Machine-learning estimates, not calculations

When copper on the germanium site next to a native oxygen interstitial in alpha-quartz germanium(IV) oxide [P3121, trigonal] is calculated with estimated HSE06 (remark: shallow levels aren't counted), the charge-state transition level (−/2−) referenced to the VBM is 3.83 eV.

We ran estimated HSE06 on substitutional molybdenum next to the chromium interstitial in diamond cubic elemental silicon [Fd-3m, cubic] and found that its complex binding energy (isolated defects minus complex) for Mo_Si^0 + Cr_i^+ → (Mo_Si-Cr_i)^+ is 0.69 eV.